1. orthorhombic MgNiMnO4 in Cmmm: ML-r2SCAN+U me* 1.35 m_0